Estimates, from a fitted model

ML-estimated atomic volume Ω [Å³]:
Rb₃UGeSe₇ is 32.2
UAl₂O₆ [No. 162] is 11.57
SbPu₆S₄ is 23.4
K₂NiTh₃Cr₈O₃₂ is 15.44
La0.04U0.96Ir is 20.3
Na₄ThMgTe₉O₂₄ is 15.48
U₉Ni₁₁ is 16.71
K2ThN2 is 21.0
Na₆U₅V₂O₂₃ is 14.39
Cs₂SeH₆UO₁₀ is 15.07
U₅B₂₄Br₁₀ is 14.76
YNpI is 30.6
UMn2SeO13 is 15.45
CoUB5O11F [P21/c] is 10.24